Machine-learning estimates, not calculations

Formula  Space group  Case  Functional  Result
germanium  -  defect pair of vanadium on a lattice site and Bi on a lattice site  ML-HSE06  Eb (positive = bound) for Fermi energy at the valence band edge -0.04 eV
alpha-aluminium oxide  -  Cu-La pair (Cu(i)–La(Al))  ML-HSE06  Eb (positive = bound) for Fermi energy at mid-gap 0.31 eV
cubic yttrium(III) oxide  -  Se-N pair (Se(O)–N(O))  estimated HSE06  Eb (positive = bound) for (N(O)-Se(O))^{6+} from N(O)^{4+} + Se(O)^{2+} -0.65 eV
indium monophosphide  -  Fe-W pair (Fe(i)–W(In))  estimated HSE06  Eb (positive = bound) for neutral defects 0.51 eV
tungstenite (tungsten(IV) sulfide)  P6_3/mmc, no. 194  Cl-Zn pair (Cl(i)–Zn(W))  estimated HSE06  Eb (positive = bound) for neutral defects 2 eV
HfZrO4  Pc  Re on Zr's site next to Sr on Zr's site, an ordered alloy  ML-predicted HSE06  Eb (positive = bound) for (Re(Zr)-Sr(Zr))^{0} from Re(Zr)^{2+} + Sr(Zr)^{2-} 0.84 eV
4H-carborundum  -  Ni-Li pair (Ni(i)–Li(i))  ML-estimated HSE06  Eb (positive = bound) for (Li(i)-Ni(i))^{0} from Li(i)^{+} + Ni(i)^{-} 1.17 eV
beta-gallia  C2/m, no. 12  Si-Si pair (Si(Ga)–Si(Ga))  ML-HSE06  Eb (positive = bound) for neutral defects -0.3 eV
zinc monoxide  -  As-Al pair (As(Zn)–Al(Zn))  ML-predicted HSE06  Eb (positive = bound) for (Al(Zn)-As(Zn))^{3+} from Al(Zn)^{+} + As(Zn)^{2+} -0.93 eV
gallium mononitride  -  W-Ca pair (W(Ga)–Ca(Ga))  ML-estimated HSE06  Eb (positive = bound) for (Ca(Ga)-W(Ga))^{2+} from Ca(Ga)^{-} + W(Ga)^{3+} 1.59 eV
antiferrodistortive strontium titanium oxide  -  Zn-Y pair (Zn(Ti)–Y(Sr))  estimated HSE06  Eb (positive = bound) for (Y(Sr)-Zn(Ti))^{-} from Y(Sr)^{+} + Zn(Ti)^{2-} 0.02 eV
bixbyite scandium(III) oxide  -  Nb-La pair (Nb(Sc)–La(Sc))  ML-HSE06  Eb (positive = bound) for (La(Sc)-Nb(Sc))^{0} from La(Sc)^{0} + Nb(Sc)^{0} 0.23 eV
2H-tungsten(IV) selenide  P6_3/mmc, no. 194  vacancy-Cu pair (V(W)–Cu(W))  surrogate HSE06  Eb (positive = bound) for neutral defects 1.44 eV
dicopper oxide  Pn-3m, no. 224  Sc-Sc pair (Sc(Cu)–Sc(Cu))  surrogate HSE06  Eb (positive = bound) for (Sc(Cu)-Sc(Cu))^{2+} from Sc(Cu)^{+} + Sc(Cu)^{+} 0.15 eV
HfSiO4  I41/amd  W on Si's site next to Zr on Hf's site  ML-estimated HSE06  Eb (positive = bound) for (W(Si)-Zr(Hf))^{2-} from W(Si)^{-} + Zr(Hf)^{-} 0.51 eV
indium gallium zinc oxide  P2/m, no. 10  Mn-vacancy pair (Mn(i)–V(Zn)), alloy in an ordered configuration  ML-HSE06  Eb (positive = bound) for (V(Zn)-Mn(i))^{3+} from V(Zn)^{+} + Mn(i)^{2+} 3.29 eV
zinc-blende boron monoarsenide  -  C-Hf pair (C(i)–Hf(B))  ML-predicted HSE06  Eb (positive = bound) for Fermi energy at mid-gap 0.47 eV
ZnTe  F-43m  B on Zn's site next to Ga on Te's site  estimated HSE06  Eb (positive = bound) for Fermi energy at the conduction band edge 0.47 eV
quartz-type germanium oxide  -  F-Cu pair (F(O)–Cu(Ge))  ML-HSE06  Eb (positive = bound) for (Cu(Ge)-F(O))^{2-} from Cu(Ge)^{3-} + F(O)^{+} 3.67 eV
zinc-blende ZnS  F-43m  Ga on Zn's site next to Na on Zn's site  ML-HSE06  Eb (positive = bound) for Fermi energy at mid-gap 0.54 eV
monoclinic ZrO2  P21/c  Al on Zr's site next to W on Zr's site  ML-HSE06  Eb (positive = bound) for (Al(Zr)-W(Zr))^{2+} from Al(Zr)^{0} + W(Zr)^{2+} 0.36 eV
elemental silicon  -  Pd-O pair (Pd(Si)–O(Si))  ML-estimated HSE06  Eb (positive = bound) for (O(Si)-Pd(Si))^{-} from O(Si)^{0} + Pd(Si)^{-} 1.93 eV
alpha-quartz silicon(IV) oxide  P3_221, no. 154  Si-Re pair (Si(i)–Re(Si))  ML-estimated HSE06  Eb (positive = bound) for Fermi energy at the valence band edge -3.42 eV
rhombohedral lanthanum aluminum oxide  -  K-Ba pair (K(i)–Ba(Al))  estimated HSE06  Eb (positive = bound) for neutral defects 4.45 eV